orthorhombic ZrTa₁₄Nb (Cmmm) | ML-DFT-r2SCAN | predicted energy band gap 0.00 eV
Cs2Mo6O3S3 (P-6) | ML-r2SCAN+rVV10 | predicted energy band gap 0.00 eV
AgK8Ta3O15 (P63/m) | ML-DFT-r2SCAN | predicted energy band gap 1.25 eV
monoclinic Y₂Rh₂Ga (C2/c) | ML-DFT-r2SCAN | predicted energy band gap 0.00 eV
tetragonal CsPd₂Sb (P4/nmm) | ML-DFT-r2SCAN | predicted energy band gap 0.00 eV
tetragonal Zn₃Cu₃NiPt (P4/mmm) | ML-DFT-r2SCAN | predicted energy band gap 0.00 eV
TlY2Cu3O6 (C2/m) | ML-r2SCAN+U | predicted energy band gap 1.42 eV
Li2B3O4N (P21) | ML-DFT-r2SCAN | predicted energy band gap 6.92 eV
monoclinic Cu₃CoO₆ (P2₁/c) | ML-r2SCAN+U | predicted energy band gap 0.39 eV
tetragonal MgHf₂Co₂Rh₂Al (P4̄m2) | ML-DFT-r2SCAN | predicted energy band gap 0.00 eV
AcCdAsSe (Pmmn) | ML-r2SCAN+rVV10 | predicted energy band gap 0.59 eV
La2ZnAgBi4Pd4 (Cm) | ML-DFT-r2SCAN | predicted energy band gap 0.00 eV
orthorhombic Th₅Mn₂Fe₃ (Amm2) | ML-r2SCAN+rVV10 | predicted energy band gap 0.00 eV
tetragonal LaNbSn₂ (I4₁/amd) | ML-DFT-r2SCAN | predicted energy band gap 0.00 eV
trigonal Ba₃Cu₂Al₂F₁₆ (P312) | ML-r2SCAN+U | predicted energy band gap 2.92 eV
hexagonal La₃Zn₂Cu₂Ni₂ (P6̄) | ML-DFT-r2SCAN | predicted energy band gap 0.00 eV
monoclinic Ag₁₁V₁₂O₃₆ (C2) | ML-DFT-r2SCAN | predicted energy band gap 0.00 eV
KInSiTe4 (I222) | ML-r2SCAN+rVV10 | predicted energy band gap 1.11 eV
tetragonal Ag₅OF₄ (I4/m) | ML-DFT-r2SCAN | predicted energy band gap 0.00 eV
trigonal CaLaZn₂Ga₂ (P3̄m1) | ML-DFT-r2SCAN | predicted energy band gap 0.00 eV
DyAuAl (P-62m) | ML-DFT-PBEsol (remark: 4f levels left out) | predicted energy band gap 0.00 eV
orthorhombic CeCo₂Al₈ (Pbam) | ML-DFT-r2SCAN | predicted energy band gap 0.00 eV
orthorhombic CsAg₂Te₂ (Pnma) | ML-vdW-DF-cx | predicted energy band gap 0.00 eV
monoclinic NaMnAlH₆ (P2₁/c) | ML-DFT-r2SCAN | predicted energy band gap 1.01 eV
cubic Hf₇Fe₅CuAg₄ (F4̄3m) | ML-DFT-r2SCAN | predicted energy band gap 0.00 eV
Sc6Ta2Ti8O29 (Cm) | ML-r2SCAN+U | predicted energy band gap 0.50 eV
hexagonal ZrMoBe₄ (P6₃/mmc) | ML-DFT-r2SCAN | predicted energy band gap 0.00 eV
tetragonal CrCo₂GaC (P4/mmm) | ML-DFT-r2SCAN | predicted energy band gap 0.00 eV
orthorhombic Zr₃MnRh₂ (Cmmm) | ML-DFT-r2SCAN | predicted energy band gap 0.00 eV
Tl2MoSe4 (P21/c) | ML-r2SCAN+D4 | predicted energy band gap 1.20 eV
rhombohedral Ca₉La₂Sn₉Bi₈Pt₂Au₃ (R3m) | ML-r2SCAN+rVV10 | predicted energy band gap 0.00 eV
Li2AlGa5S10 (C2/c) | ML-DFT-r2SCAN | predicted energy band gap 2.34 eV